Rough figures, taken from calculations and perturbed at random.

As for C replacing O neighboring N replacing O (C_O–N_O) in cubic indium oxide, the E_bind (energy released on pairing) for Fermi energy at the conduction band edge with approximate HSE06 comes out at about 2.89 eV.
Entry for O replacing C neighboring a C-site vacancy (O_C–V_C) in 3C-silicon carbide (F-43m): approximate HSE06 E_bind (energy released on pairing) for neutral defects = about 1.70 eV.
Within approximate r²SCAN, the Em (3D) for migration of the Re_Ti–V_Ti pair in C54 titanium disilicide (remark: In r2SCAN the search met a form with two or more host atoms on other elements' sites, 1.6 eV under the path's top) comes to 5.72 eV.
In the approximate HSE06 with spin–orbit coupling description of the In0.25Al0.75As/AlAs0.25P0.75 heterojunction, strained to GaAs (001), the barrier height for holes going from In0.25Al0.75As to AlAs0.25P0.75 is about 0.50 eV.
The approximate HSE06 functional places the energy barrier for migration within the (0 0 1) plane for interstitial Ru (Ru_i) diffusion in hexagonal boron nitride (q = +2) at about 3.5 eV.
